Surrogate-model predictions

Pm$\bar{3}$m Ti$_{3}$InN (111)/Fm$\bar{3}$m Ac (111) by estimated r2SCAN+rVV10 => work of separation W$_{sep}$ 2.3 J/m^2
P-6m2 NbN(10-12) on I4/mcm SrS2(112) by estimated r2SCAN+rVV10 (remark: this method failed a lab check: work of separation) => work of separation W$_{sep}$ 3.9 J/m^2